Estimated by a model fitted to DFT

{"compound": "diamond-cubic Ge", "space_group": "No. 227", "system": "P(Ge)–Pt(Ge) complex", "method": "surrogate HSE06 hybrid DFT", "remark": "shallow levels aren't counted", "transition level ε(-1/0) measured down from the CBM [eV]": 0.3}
{"compound": "θ-Al2O3", "space_group": "No. 12", "system": "C(Al)–Fe(Al) complex", "method": "estimated HSE06 hybrid DFT", "remark": "shallow levels aren't counted", "transition level ε(+1/+2) measured from the VBM [eV]": 0.67}
{"compound": "β-Ga2O3", "space_group": "No. 12", "system": "K(Ga)–V(Ga) complex", "method": "ML-HSE06 hybrid DFT", "binding energy of the complex (positive = bound) for (K(Ga)-V(Ga))^{0} formed from K(Ga)^{-1} + V(Ga)^{+1} [eV]": 2.7}
{"compound": "α-SnO", "space_group": "P4/nmm", "system": "Sc on Sn's site next to a vacancy of O", "method": "ML-estimated HSE06 hybrid DFT", "binding energy of the complex (positive = bound) for (Sc(Sn)-V(O))^{+1} formed from Sc(Sn)^{+1} + V(O)^{0} [eV]": 0.5}
{"compound": "hexagonal La2O3", "space_group": "P-3m1", "system": "C on La's site next to interstitial O", "method": "ML-HSE06 hybrid DFT", "binding energy of the complex (positive = bound) for (C(La)-O(i))^{-5} formed from C(La)^{-3} + O(i)^{-2} [eV]": 0.11}
{"compound": "wurtzite ZnO", "space_group": "No. 186", "system": "F(O)–N(O) complex", "method": "surrogate HSE06 hybrid DFT", "remark": "shallow levels aren't counted", "transition level ε(0/+1) measured from the VBM [eV]": 0.9}
{"compound": "zircon-type HfSiO4", "system": "Pt(i) diffusion, q=+1", "method": "ML-predicted HSE06 hybrid DFT", "migration barrier [eV]": 0.79}
{"compound": "polar orthorhombic HfO2", "space_group": "No. 29", "system": "Li(Hf)–N(O) complex", "method": "estimated HSE06 hybrid DFT", "binding energy of the complex (positive = bound) for (Li(Hf)-N(O))^{+1} formed from Li(Hf)^{-1} + N(O)^{+2} [eV]": 3.83}
{"compound": "cubic diamond (C)", "system": "Sn(C)–Fe(i) complex", "method": "surrogate HSE06 hybrid DFT", "binding energy of the complex (positive = bound) for (Sn(C)-Fe(i))^{-1} formed from Sn(C)^{0} + Fe(i)^{-1} [eV]": 1.16}
{"compound": "3C-SiC", "system": "Mn(i) diffusion, q=0", "method": "estimated r2SCAN meta-GGA", "migration barrier [eV]": 2.42}
{"compound": "monoclinic ZrO2", "space_group": "No. 14", "system": "Cd(Zr)–W(Zr) complex", "method": "ML-predicted HSE06 hybrid DFT", "remark": "shallow levels aren't counted", "transition level ε(-3/-2) measured from the VBM [eV]": 5.15}
{"compound": "c-BN", "system": "Nb(B)–Y(B) complex", "method": "surrogate HSE06 hybrid DFT", "binding energy of the complex (positive = bound) for neutral defects [eV]": 0.7}
{"compound": "hexagonal GaN", "system": "Sr(Ga)–Cr(i) complex", "method": "ML-estimated HSE06 hybrid DFT", "remark": "shallow levels aren't counted", "transition level ε(+1/+2) measured from the VBM [eV]": 1.17}
{"compound": "wurtzite AlN", "system": "Li(Al)–Mn(Al) complex", "method": "ML-predicted HSE06 hybrid DFT", "binding energy of the complex (positive = bound) for (Li(Al)-Mn(Al))^{-3} formed from Li(Al)^{-2} + Mn(Al)^{-1} [eV]": -1.06}
{"compound": "zinc-blende SiGe", "system": "Be(Ge)–La(Ge) complex, an ordered alloy", "method": "ML-HSE06 hybrid DFT", "binding energy of the complex (positive = bound) for (Be(Ge)-La(Ge))^{-2} formed from Be(Ge)^{-2} + La(Ge)^{0} [eV]": 0.53}
{"compound": "rhombohedral LaAlO3", "space_group": "R-3c", "system": "interstitial C next to interstitial F", "method": "ML-HSE06 hybrid DFT", "remark": "shallow levels aren't counted", "transition level ε(0/+3) measured down from the CBM [eV]": 2.83}